Approximate values from a learned model for known or invented materials (not first-principles results):

ML-r2SCAN meta-GGA predicts that a (110) slab of Rh₂Ir₂Be in P4/m has a surface energy of 2.53 J/m2.